ML-r2SCAN meta-GGA gives Na2GePt7Au3 in Immm an incompressibility of 152 GPa. ML-r2SCAN+rVV10 gives P-3m1 HfTe2(0001) on P63mc MgTe(10-10) (remark: this method failed a lab check) a work of separation per unit area of 0.2 J m-2. ML-HSE06 + spin-orbit coupling gives the junction between In$_{0.3125}$Al$_{0.6875}$As$_{0.3125}$P$_{0.6875}$ and In$_{0.625}$Ga$_{0.375}$As$_{0.5}$P$_{0.5}$, (001) orientation, at the in-plane lattice constant of InP (remark: this method failed a lab check) a valence band step from In$_{0.625}$Ga$_{0.375}$As$_{0.5}$P$_{0.5}$ to In$_{0.3125}$Al$_{0.6875}$As$_{0.3125}$P$_{0.6875}$ of -0.3 eV. ML-r2SCAN with HSE06 band edges gives the point defect Zr$_\text{Y}$ in perovskite YScO$_3$ (in the growth that favours it most) (remark: further charges may be stable) a defect formation enthalpy with the Fermi energy at midgap of -0.5 eV. ML-r2SCAN+U predicts that the (121) surface of ZrMnO3 in Pnma has a VBM depth below vacuum of 5.3 eV. ML-r2SCAN meta-GGA gives the CuAl$_2$–Si(111) interface an interface energy per unit area of 0.9 J m-2. ML-r2SCAN+rVV10 with HSE06 band edges gives Pd(111) on NaTaO3(010) (orthorhombic perovskite structure) a Schottky barrier height for electrons of 1.1 eV. ML-r2SCAN+rVV10 gives trigonal Pr$_5$Ag$_2$H$_{10}$C$_5$N$_4$O$_8$ in #152 an E$_f$ of -1.4 eV per atom. ML-r2SCAN with hybrid band edges gives amorphous Y0.9Lu0.1O1.09N0.27 on 4H-SiC (remark: a learned potential made the glass; this method failed a lab check) a conduction band offset (CBO, Y$_{0.9}$Lu$_{0.1}$O$_{1.09}$N$_{0.27}$ relative to 4H-SiC) of -0.3 eV. ML-r2SCAN+rVV10 predicts that Sb$_2$Te$_3$(0001) [R$\bar{3}$m]/TaSi$_2$(0001) [P6$_4$22] (remark: this method failed a lab check) has a work of separation per unit area of 1.1 J m-2. ML-r2SCAN with HSE06's shift predicts that non-crystalline SiZrYON (28.2 at.% Si, 5.5 at.% Zr, 5.5 at.% Y, 31 at.% O and 29.8 at.% N) (remark: a learned potential made the glass; this method failed a lab check) has a predicted Tauc optical gap of 3.9 eV. ML-r2SCAN meta-GGA gives tetragonal TlY$_7$As$_8$O$_{32}$ in #82 an ε$_∞$ (r2SCAN) of 3.8. ML-r2SCAN meta-GGA gives crystalline Ru$_3$HfN$_4$/a-Al$_2$O$_3$ (remark: a learned potential made the glass) a work of separation with slabs frozen at the interface geometry of 1.6 J m-2. an ML model of a dielectric-dependent hybrid + spin-orbit coupling gives KTaO3/Y0.5Bi0.5Al0.25Sc0.75O3 on PrScO3(001) (remark: this method failed a lab check) a valence band step from Y$_{0.5}$Bi$_{0.5}$Al$_{0.25}$Sc$_{0.75}$O$_3$ to KTaO$_3$ of -0.9 eV. ML-r2SCAN meta-GGA predicts that the Sc$_3$Si$_5$–ZnO(0001) interface has an interface energy per unit area of -4.6 J m-2. ML-r2SCAN+rVV10 predicts that trigonal TlNbO$_2$F$_2$ in #157 has a hole eff. mass of 1.5 mₑ.